Estimated by a model fitted to DFT

[ML-estimated HSE] m-HfO₂, barium–selenium defect pair (BaHf–SeO): binding energy (positive if they attract) (Fermi level at the host's own trapped hole's level) = 0.98 eV